Sample: CsUO$_{3}$. Known ML-estimated average atomic volume: 17.19 Å³.